compound & space group & system & theory & remark & result \\
\hline
Be$_2$Sn$_5$N$_8$ & Pmn2$_1$ & - & ML-hybrid DFT (HSE06) & - & estimated band-gap energy 1.85 eV \\
amorphous SiO$_2$/HfO$_2$ interface modified by an oxide layer of 75 at.% Ta and 25 at.% B on a cation basis & - & - & ML-DFT (r2SCAN) & a learned potential made the glass; this method failed a lab check; the HfO2 is largely crystalline & shift in threshold voltage -0.211 V \\
amorphous P14S86 & - & - & ML-DFT (r2SCAN) & a learned potential made the glass & static relative permittivity 5.28 \\
Zn(10-10)/monolayer ZrS$_3$ junction & - & - & ML-r²SCAN+rVV10 with HSE06 band edges & this method failed a lab check & electron injection barrier 0.10 eV \\
amorphous SiO2/HfO2 with an oxide layer of 75% Nb and 25% Cs & - & - & ML-DFT (r2SCAN) & a learned potential made the glass; this method failed a lab check; the HfO2 is largely crystalline & shift in threshold voltage -0.782 V \\
In5SnAs3Te & C2221 & (041) surface & ML-r²SCAN+rVV10 & - & surface formation energy 0.62 J/m2 \\
elemental rhodium (Rh) & - & dilute-limit Hf incorporation & ML-DFT (r2SCAN) & - & E$_{sol}$ relative to the pure solute element -2.62 eV \\
VNi$_5$Fe$_4$ & P4/mmm & - & ML-DFT (r2SCAN) & - & K$_0$ 196 GPa \\
tetragonal Bi$_2$O$_2$Se(101) on top of rhombohedral CaPdF$_6$(01-12) & - & - & ML-r²SCAN+rVV10 with HSE06 band edges & - & VBM of Bi$_2$O$_2$Se relative to CaPdF$_6$ 3.47 eV \\
MgZnSe$_2$ & P-4m2 & Zn antisite on the Mg site ($\mathrm{Zn_{Mg}}$), in the growth that favours it most & ML-r²SCAN+rVV10 with HSE06 band edges & further charges may be stable & E$_{form}$ (E$_F$ at midgap) -0.06 eV \\
monoclinic LuNbO$_4$(010) grown on cubic YPd$_3$(111) & - & - & ML-r²SCAN+rVV10 & this method failed a lab check & work of separation 1.48 J/m2 \\
Ti$_5$V$_2$B$_6$C$_3$ & Cmmm & - & ML-DFT (r2SCAN) & - & electrical resistivity at 300 K 23.1 μΩ cm \\
Y$_6$Cu$_6$As$_{17}$ & I-43m & - & ML-r²SCAN, quasi-harmonic to first order & - & direction-averaged linear expansion coefficient α$_L$(300 K) computed with the r2SCAN functional 13.6 ×10⁻⁶ K⁻¹ \\
Co$_{59}$W$_{18}$Mg$_{12}$Ti$_{11}$ amorphous alloy (at.%) & - & - & ML-DFT (r2SCAN) & a learned potential made the glass & density (d) 9.61 g/cc \\
Al(111)/monolayer WSSe (Se side down) junction & - & - & ML-r²SCAN+rVV10 & - & unrelaxed interfacial cleavage energy 0.38 J/m2 \\
BTON (BaTaO$_2$N) & P3$_1$ & - & ML-r²SCANh & - & ε$_s$ 42.0 \\